Learned estimates of DFT results (not simulated directly):

When a MnNiAl2(114) slab (I4/mmm) is calculated with ML-DFT-r2SCAN, the adsorption energy of Cl by r2SCAN is -1.54 eV.